Estimates for ideal, clean interfaces

| Crystal | Functional | Remark | Ideal work of separation [J/m²] |
|---|---|---|---|
| Fm-3m NbC(100) on C2/m Ni3Sn4(20-1) | ML-r2SCAN+rVV10 | - | 1.67 |
| La(111) on AlF3(10−10) (rhombohedral trifluoride structure) | ML-r2SCAN+rVV10 | this method failed a lab check: a work of adhesion's change between two substrates | 1.45 |
| bcc Na(110) on top of cubic YB12(111) | ML-r2SCAN+rVV10 | - | 1.84 |
| hexagonal NbN(10-10) on top of TaN(11-20) [P-62m] | ML-r2SCAN+rVV10 | - | 2.69 |
| P-3m1 Ta2C(01-11) on Pm-3m PrHg(110) | ML-r2SCAN+rVV10 | - | 2.29 |
| monoclinic TaSb2(20-1) on top of hexagonal CrSb(0001) | ML-r2SCAN+rVV10 | - | 1.93 |
| cubic RbF(100) on top of cubic CdF2(111) | ML-r2SCAN+rVV10 | - | 0.27 |
| P63mc ZnS(0001)B on P63/mmc Li3P(0001) | ML-r2SCAN+rVV10 | - | 0.45 |
| L12 ScRh3(100) on top of orthorhombic PtF4(010) | ML-r2SCAN+rVV10 | this method failed a lab check: work of separation | 4.97 |
| fcc Rh(100) on top of hexagonal WS2(0001) | ML-r2SCAN+rVV10 | this method failed a lab check: work of separation | 1.8 |
| C40 TaGe2(10-10) on top of α-Ti2Se(100) | ML-r2SCAN+rVV10 | - | 3.31 |
| hexagonal Re(0001) on top of tetragonal CuInSe2(101) | ML-r2SCAN+rVV10 | this method failed a lab check: work of separation | 1.78 |
| rhombohedral Sb(0001) on top of cubic InP(111)B | ML-r2SCAN+rVV10 | this method failed a lab check: work of separation | 0.43 |
| P-1 CaGe2O5(010) on P63/mmc WS2(0001) | ML-r2SCAN+rVV10 | - | 0.27 |
| rhombohedral YOF(0001) on top of hexagonal ScAl3C3(0001) | ML-r2SCAN+rVV10 | - | 1.11 |
| Hf(0001) on Ta-ended Ta2B(001) (CuAl2 structure) | ML-r2SCAN+rVV10 | this method has passed no lab check, and failed one on pairs that react | 4.14 |
| P-62m NaO(10-10) on I4/mcm RbN3(100) | ML-r2SCAN+rVV10 | - | 0.95 |
| cubic ScAl3(110) on top of cubic Cu3TaSe4(110) | ML-r2SCAN+rVV10 | this method failed a lab check: work of separation | 1.59 |
| hexagonal SrAg5(11-21) on top of rhombohedral Ga2O3(01-12) | ML-r2SCAN+rVV10 | this method failed a lab check: work of separation | 1.41 |
| F-43m TaRuSb(110) on Cc Ga2Se3(010) | ML-r2SCAN+rVV10 | - | 1.68 |
| P-3m1 Ti2O(10-10) on R-3m RbSmSe2(10-14) | ML-r2SCAN+rVV10 | this method failed a lab check: work of separation | 1.9 |
| fcc Pt(111) on top of orthorhombic SrRuO3(010) | ML-r2SCAN+rVV10 | - | 2.24 |
| cubic LaRh2(100) on top of cubic Cu3TaSe4(100) | ML-r2SCAN+rVV10 | this method failed a lab check: work of separation | 1.87 |
| hexagonal Zn(0001) on top of cubic HfN(100) | ML-r2SCAN+rVV10 | - | 1.77 |
| body-centered tetragonal In(001) on top of rhombohedral MoS2(0001) | ML-r2SCAN+rVV10 | this method failed a lab check: work of separation | 0.39 |
| Pm-3m TiIr3(111) on C2/m TaSb2(10-1) | ML-r2SCAN+rVV10 | - | 2.53 |
| cubic HfC(100) on top of fcc Cu(111) | ML-r2SCAN+rVV10 | - | 2.36 |
| tetragonal Ti5Si4(001) on top of fcc Rh(110) | ML-r2SCAN+rVV10 | - | 5.31 |
| orthorhombic Cr3C2(101) on top of tetragonal ZnCN2(110) | ML-r2SCAN+rVV10 | this method failed a lab check: work of separation | 1.29 |
| cubic Ir(100) on top of tetragonal CuBSe2(101) | ML-r2SCAN+rVV10 | this method failed a lab check: work of separation | 2.69 |
| tetragonal Zr3Si(100) on top of orthorhombic YSi(001) | ML-r2SCAN+rVV10 | - | 2.49 |
| MAX-phase Ti2AlN(0001) on top of trigonal PtSe2(0001) | ML-r2SCAN+rVV10 | - | 2.79 |